{"compound": "ordered Mg0.5Cd2.5Ge2Te2Se3", "space_group": "R3m", "method": "ML-r²SCAN+rVV10", "electron effective mass m* [m0]": 0.270}
{"compound": "P6/mmm AlB2(0001) on P63mc GaN(10-10)", "method": "ML-r²SCAN+rVV10 with HSE06 band edges", "remark": "this method failed a lab check", "Schottky barrier to the conduction band [eV]": 0.86}
{"compound": "Ta3Re2Mo6C4N", "space_group": "P1", "method": "ML-DFT (PBEsol)", "predicted bandgap [eV]": 0.00}
{"compound": "1L-SnO in contact with purple plague (111)", "method": "ML-r²SCAN+rVV10", "work of separation without relaxation [J/m2]": 0.81}
{"compound": "AlCuMo2O8", "space_group": "P2/c", "method": "ML-r²SCAN+U", "remark": "without LO-TO splitting", "highest optical phonon frequency at Γ [1/cm]": 871}
{"compound": "Ir", "space_group": "Fm-3m", "system": "isolated Au solute atom", "method": "ML-DFT (r2SCAN)", "dissolution energy from the elemental solute [eV]": 1.44}
{"compound": "Tl2YCuSe3", "space_group": "P63/mmc", "system": "neutral Cu vacancy defect, Cu-rich", "method": "ML-r²SCAN+rVV10", "energy of formation [eV]": 0.01}
{"compound": "Al3Sc(111) on LiCl(001) (rock salt structure)", "method": "ML-r²SCAN+rVV10 with HSE06 band edges", "Schottky barrier to the conduction band [eV]": 3.82}
{"compound": "TlIn7S8", "space_group": "R3m", "system": "In on the S site", "method": "ML-r²SCAN+rVV10 with HSE06 band edges", "remark": "further charges may be stable", "(+/0) charge transition level above the VBM [eV]": 1.29}
{"compound": "AlVO4", "space_group": "I-4", "method": "ML-DFT (r2SCAN)", "ΔHf [eV per atom]": -2.77}
{"compound": "antimony(0001)/Hf-ended strontium hafnate (010) stack", "method": "ML-r²SCAN+rVV10", "remark": "this method failed a lab check", "W_sep [J/m2]": 0.43}
{"compound": "CoGaAl2O6", "space_group": "Pc", "system": "at 300 K", "method": "ML-DFT (r2SCAN)", "isotopically pure κph [W m⁻¹ K⁻¹]": 20.0}
{"compound": "Sc3Ti6Nb3N4O8", "space_group": "P4/mmm", "method": "ML-DFT (r2SCAN)", "bulk resistivity at room temperature [μΩ cm]": 43.1}
{"compound": "TaTe5", "space_group": "Cmcm", "system": "(101) surface", "method": "ML-DFT (r2SCAN)", "electron work function [eV]": 4.36}
{"compound": "PrFeSb", "space_group": "P-4n2", "method": "ML-DFT (r2SCAN)", "bulk resistivity at room temperature [μΩ cm]": 136}
{"compound": "β-AlGaO3/β-Al0.25In0.25Ga1.5O3 interface, strained to β-Ga2O3 (010)", "method": "an ML model of a dielectric-dependent hybrid + spin-orbit coupling", "remark": "this method failed a lab check", "conduction band offset of β-Al0.25In0.25Ga1.5O3 with respect to β-AlGaO3 [eV]": -1.09}
{"compound": "MgZn2O3", "space_group": "Cmc21", "system": "neutral O vacancy defect, O-rich", "method": "ML-DFT (r2SCAN)", "energy of formation [eV]": 4.65}
{"compound": "MoAsS2", "space_group": "P-3m1", "method": "ML-HSE06 with spin-orbit coupling", "predicted bandgap [eV]": 0.76}
{"compound": "BaCu10O6", "space_group": "P42212", "method": "ML-DFT (r2SCAN)", "predicted bandgap [eV]": 1.04}
{"compound": "CaBi2Te4", "space_group": "R-3m", "method": "ML-DFT (r2SCAN)", "ε_elec from r2SCAN": 13.9}
{"compound": "BeTi on amorphous ZrO2", "method": "ML-DFT (r2SCAN)", "remark": "a learned potential made the glass; this method failed a lab check", "effective work function [eV]": 3.78}
{"compound": "amorphous TiO2-SrO-SiO2 (molar ratio 46:43:11)", "method": "ML-DFT (r2SCAN)", "remark": "a learned potential made the glass", "predicted Eg including tail states [eV]": 3.45}
{"compound": "Ca4MnNb3N8", "space_group": "R-3m", "method": "ML-DFT (r2SCAN)", "ΔHf [eV per atom]": -1.26}
{"compound": "ruthenium(0001)/lanthanum scandate (010) stack", "method": "ML-r²SCAN+rVV10", "remark": "this method failed a lab check", "W_sep [J/m2]": 1.50}
{"compound": "Tl3Bi3Ir4(101) surface", "space_group": "P1", "method": "ML-DFT (r2SCAN)", "γ_surf [J/m2]": 0.59}
{"compound": "K4Zn(NH2)6", "space_group": "C2/m", "method": "ML-hybrid DFT (HSE06)", "electronic dielectric constant": 2.49}
{"compound": "ordered Cd0.5Zn0.5Se", "space_group": "I-42d", "method": "ML-DFT (r2SCAN)", "ε_elec from r2SCAN": 6.51}
{"compound": "CSbH", "space_group": "P-6m2", "system": "temperature: 300", "method": "ML-DFT (r2SCAN)", "Tr(κL)/3 of the isotopically pure material at 300 K (BTE, r2SCAN functional) [W m⁻¹ K⁻¹]": 42}
{"compound": "amorphous SnO2-ZnO-SiO2 (molar ratio 67:18:15)", "method": "ML-DFT (r2SCAN)", "remark": "a learned potential made the glass", "zero-frequency dielectric constant": 13.0}
{"compound": "SmNiAs(10-10) surface", "space_group": "P63/mmc", "method": "ML-RPBE", "E_ads(N) from RPBE [eV]": -0.56}
{"compound": "ordered K1.5Rb1.5YBi5", "space_group": "P63/mcm", "system": "Y/K site exchange, charge: 0", "method": "ML-r²SCAN+rVV10", "formation energy of a close antisite pair [eV]": 0.92}
{"compound": "Li3Mg5Ta2Al10", "space_group": "Cm", "method": "ML-DFT (r2SCAN)", "plasma frequency ωp [eV]": 3.17}